Surrogate-model predictions

Task: estimate the ML-HSE06 result for the first-neighbour pair formed by a single Y atom replacing Hf and the O interstitial in monoclinic HfO2 (remark: shallow levels aren't counted).
Answer: thermodynamic charge transition level (-1/-3) from the valence band 2.69 eV